Surrogate-model predictions

formula & theory & remark & work of separation W$_{sep}$ [J m-2] \\
\hline
PrHg(110)/Sb(0001) interface & ML-estimated r2SCAN+rVV10 & - & 1.27 \\
Pm-3m TiIr3(111) on Pa-3 PdSb2(111) & ML-estimated r2SCAN+rVV10 & - & 2.87 \\
I4/mmm Na2HgO2(001) on F-43m ScAuSn(100) & ML-estimated r2SCAN+rVV10 & - & 0.55 \\
InPS$_{4}$(100)/KNdTe$_{2}$(10-11) interface & ML-estimated r2SCAN+rVV10 & - & 0.45 \\
Ba$_{5}$Ta$_{4}$O$_{15}$(0001)/Bi$_{2}$Te$_{3}$(0001) interface & ML-estimated r2SCAN+rVV10 & - & 0.28 \\
NbAs(001)/SnO(001) interface & ML-estimated r2SCAN+rVV10 & this method failed a lab check: work of separation & 1.92 \\
Ti-terminated Ti$_{3}$SiC$_{2}$(0001)/Ce(111) interface & ML-estimated r2SCAN+rVV10 & this method has passed no lab check, and failed one on pairs that react & 2.9 \\
RbTbSe$_{2}$(10-11)/BeS(110) interface & ML-estimated r2SCAN+rVV10 & - & 0.28 \\
ThRh$_{3}$(110)/Mg$_{2}$GeO$_{4}$(110) interface & ML-estimated r2SCAN+rVV10 & this method failed a lab check: work of separation & 2.55 \\
R3m NiS(11-20) on Pm-3m NdCd(100) & ML-estimated r2SCAN+rVV10 & - & 3.62 \\
HfGeO$_{4}$(001)/RbCl(100) interface & ML-estimated r2SCAN+rVV10 & - & 0.37 \\
In(101)/LaGa$_{2}$(0001) interface & ML-estimated r2SCAN+rVV10 & - & 2 \\
HfSi$_{2}$(010)/LiPb(01-12) interface & ML-estimated r2SCAN+rVV10 & - & 1.8 \\
Ti$_{2}$O(01-11)/KErS$_{2}$(10-14) interface & ML-estimated r2SCAN+rVV10 & this method failed a lab check: work of separation & 1.29 \\
P31c Si3N4(10-10) on P-4m2 AlGaAs2(112) [zincblende (110)] & ML-estimated r2SCAN+rVV10 & - & 1.78 \\
Cr(100)/SiC$_{2}$N$_{4}$(100) interface & ML-estimated r2SCAN+rVV10 & this method failed a lab check: work of separation & 2.11 \\
Sr-terminated SrVO$_{3}$(001)/Ca(001) interface & ML-estimated r2SCAN+rVV10 & this method has passed no lab check, and failed one on pairs that react & 0.85 \\
LaPb$_{3}$(111)/PtIn$_{2}$(111) interface & ML-estimated r2SCAN+rVV10 & - & 1.27 \\
Ge(110)/SrCN$_{2}$(11-20) interface & ML-estimated r2SCAN+rVV10 & - & 0.94 \\
P63/mmc Re(10-10) on I41/a BaMoO4(101) & ML-estimated r2SCAN+rVV10 & this method failed a lab check: work of separation & 0.8 \\
Ti$_{2}$GaN(0001)/Cu$_{3}$Au(100) interface & ML-estimated r2SCAN+rVV10 & - & 4.59 \\
P213 PtAl(100) on P63/mmc TaS2(0001) & ML-estimated r2SCAN+rVV10 & - & 1.17 \\
MgAl$_{2}$O$_{4}$(100)/Ba$_{2}$NF(10-14) interface & ML-estimated r2SCAN+rVV10 & - & 1.84 \\
P213 PtAl(100) on Im-3m V(100) & ML-estimated r2SCAN+rVV10 & - & 3.79 \\
P-3m1 Ta2C(0001) on Cmce Ga(111) & ML-estimated r2SCAN+rVV10 & - & 3.72 \\
Cu$_{3}$Au(111)/Ti$_{2}$AlC(0001) interface & ML-estimated r2SCAN+rVV10 & - & 4.11 \\
TiAl(001)/Cu$_{3}$TaSe$_{4}$(100) interface & ML-estimated r2SCAN+rVV10 & this method failed a lab check: work of separation & 2.66 \\
Fd-3m Mg2GeO4(110) on Pmc21 ScAlN2(010) [wurtzite (10-10)] & ML-estimated r2SCAN+rVV10 & - & 2.07 \\
Si(100)/SnSe(010) (Cmcm) interface & ML-estimated r2SCAN+rVV10 & - & 1.03 \\
body-centered tetragonal In(101)/cubic Rb2PtCl6(111) junction & ML-estimated r2SCAN+rVV10 & this method failed a lab check: work of separation & 0.37 \\
Si-terminated RuSi(111)/Be(0001) interface & ML-estimated r2SCAN+rVV10 & this method has passed no lab check, and failed one on pairs that react & 2.65 \\
P-6m2 MoP(10-10) on Pm-3m CsPbCl3(100) & ML-estimated r2SCAN+rVV10 & this method failed a lab check: work of separation & 0.49 \\